rhombohedral C30H41KO6Si (space group R3m); ML-r²SCAN+U shifted to the HSE06 gap; zero-frequency electronic refractive index 1.6
orthorhombic Cr2GdNaBr6 (space group Pnnm); ML-r²SCAN+rVV10 shifted to the HSE06 gap; zero-frequency electronic refractive index 1.9
Na6UO6 (space group R-3m); ML-r²SCAN shifted to the HSE06 gap with spin–orbit coupling; zero-frequency electronic refractive index 1.7
BaGa2HfSe6 (space group C2/c); ML-r²SCAN+rVV10 shifted to the HSE06 gap; zero-frequency electronic refractive index 2.7
MoGe2O6 (space group C2/c); ML-r²SCAN+U shifted to the HSE06 gap; zero-frequency electronic refractive index 2.0
Ti2CrV3(PO4)6 (space group R3m); ML-r²SCAN+U shifted to the HSE06 gap; zero-frequency electronic refractive index 1.9
rhombohedral Sr2As2O5 (space group R3m); ML-r²SCAN shifted to the HSE06 gap; zero-frequency electronic refractive index 1.8
monoclinic Ga2CaBr8 (space group C2/m); ML-r²SCAN+U+rVV10 shifted to the HSE06 gap; zero-frequency electronic refractive index 1.8
monoclinic C17H18I2Tm2O (space group C2/c); ML-r²SCAN+rVV10 shifted to the HSE06 gap; zero-frequency electronic refractive index 1.9
monoclinic HgSnUK2Cl10 (space group C2); ML-r²SCAN+rVV10 shifted to the HSE06 gap; zero-frequency electronic refractive index 1.8
NaCeH5 (space group I4mm); ML-r²SCAN shifted to the HSE06 gap; zero-frequency electronic refractive index 2.4
orthorhombic CrY4OSe6 (space group Pmn21); ML-r²SCAN shifted to the HSE06 gap; zero-frequency electronic refractive index 2.6
monoclinic YTaAs2O12S (space group Cc); ML-r²SCAN shifted to the HSE06 gap; zero-frequency electronic refractive index 1.7
monoclinic GaBiO3 (space group C2/m); ML-r²SCAN+U shifted to the HSE06 gap; zero-frequency electronic refractive index 2.2
monoclinic SrBePO4F (space group P21/c); ML-r²SCAN+rVV10 shifted to the HSE06 gap; zero-frequency electronic refractive index 1.60
rhombohedral Sc2O7Si2 (space group R3m); ML-r²SCAN+U+rVV10 shifted to the HSE06 gap; zero-frequency electronic refractive index 1.8
rhombohedral CaSb2TiO6 (space group R3); ML-r²SCAN shifted to the HSE06 gap; zero-frequency electronic refractive index 2.1
hexagonal silver ferrite (space group P63/mmc); ML-r²SCAN+U shifted to the HSE06 gap; zero-frequency electronic refractive index 2.5
rhombohedral Ba6YScB6O18 (space group R-3); ML-r²SCAN shifted to the HSE06 gap; zero-frequency electronic refractive index 1.8
orthorhombic Ga3MgLaO7 (space group Cmme); ML-r²SCAN shifted to the HSE06 gap; zero-frequency electronic refractive index 1.8
orthorhombic Zn2Mg2RaBaS6 (space group Immm); ML-r²SCAN shifted to the HSE06 gap; zero-frequency electronic refractive index 2.2
orthorhombic ordered Zr0.5Hf0.5O2 (space group P21212); ML-r²SCAN shifted to the HSE06 gap; zero-frequency electronic refractive index 2.1
trigonal ZnTlKF6 (space group P-31c); ML-r²SCAN shifted to the HSE06 gap; zero-frequency electronic refractive index 1.47
BaSr2PbCl8 (space group Pmmm); ML-r²SCAN shifted to the HSE06 gap with spin–orbit coupling; zero-frequency electronic refractive index 1.8
triclinic Co2CrTi3N6O24 (space group P1); ML-r²SCAN+U shifted to the HSE06 gap; zero-frequency electronic refractive index 1.9
MgGa2GeN4 (space group Pn-3m); ML-r²SCAN shifted to the HSE06 gap; zero-frequency electronic refractive index 2.2
orthorhombic C18H10P2SSe (space group Pmn21); ML-r²SCAN+rVV10 shifted to the HSE06 gap; zero-frequency electronic refractive index 2.0
rhombohedral TlRbI2 (space group R-3m); ML-r²SCAN+rVV10 shifted to the HSE06 gap; zero-frequency electronic refractive index 2.0
monoclinic Sr2Sb2O2Ge3 (space group C2/m); ML-r²SCAN shifted to the HSE06 gap; zero-frequency electronic refractive index 3.6
rhombohedral Ti3Sn2ZrP6S24 (space group R3); ML-r²SCAN+U shifted to the HSE06 gap; zero-frequency electronic refractive index 2.6
Rb5Na3In3Sb3Se6 (space group P-1); ML-r²SCAN+rVV10 shifted to the HSE06 gap; zero-frequency electronic refractive index 2.5
monoclinic aluminum telluride (space group P21/c); ML-r²SCAN+rVV10 shifted to the HSE06 gap; zero-frequency electronic refractive index 2.6